These calculated values have been blurred a little, so none is exact.

Q: What is the approximate DFT (r2SCAN) migration barrier in the (0 0 1) plane for migration of the Na interstitial in hexagonal La$_{2}$O$_{3}$ (q=+1)? A: 1.89 eV.
When Ti migration by the interstitial mechanism in GaP (F-43m, zinc-blende, charge +1, unpaired electrons: 3) is treated with approximate DFT (r2SCAN), the three-dimensional migration energy is 2.23 eV.
For the E$_{bind}$ (positive if bound) for Fermi level at the conduction band minimum of the Li$_\text{Al}$–v$_\text{N}$ center in aluminum nitride AlN, approximate hybrid DFT (HSE06) yields 0.18 eV.
[approximate r2SCAN with HSE06 band edges] The barrier height Φ$_{Bp}$ for Ti on InP(001) (remark: this method failed a lab check: a barrier's change between two contacts on one III–V crystal; this method failed a lab check: a barrier's change between two nitrides or other such compounds on Si or Ge) is 1.27 eV.
